Estimated by a model fitted to DFT

When LiC(112) on top of KZnF3(110) is calculated with ML-r2SCAN+rVV10, the work of separation is 1.1 J/m².